ML-r²SCAN gives YIrGe6 (P4/mmm) an interband imaginary permittivity ε″ at 2 eV of 29.6.

ML-r²SCAN predicts that Al₇LuSb₂As₆ (P2/c, No. 13) (at a temperature of 300 K) has a specific-heat-weighted anharmonic phonon linewidth in percent of frequency of 0.63.

ML-r²SCAN gives NaSbOSe (P4/nmm) a F_vib including zero-point energy at 298 K of -21 meV/atom.

ML-r²SCAN+rVV10 gives an α-Al(110)/orthorhombic Ca₂SnO₄(101) junction an interface dipole (ID) of 1.58 eV.

ML-HSE06 predicts that AlGaCu₂O₄ (P2/m, No. 10) has an estimated lowest direct bandgap of 3.34 eV.

ML-r²SCAN gives PtMnLaO₆ (P312, No. 149) a spin polarization at EF of 98 %.

ML-r²SCAN predicts that GePt (P4/nmm, No. 129) has a resistivity scaling figure of merit ρλ for the best axis of 14.2 ×10⁻¹⁶ Ω m².

ML-r²SCAN+rVV10 gives In₂MgTe₂S₂ (C2, No. 5) an E_CB2 − E_CB1 of 0.95 eV.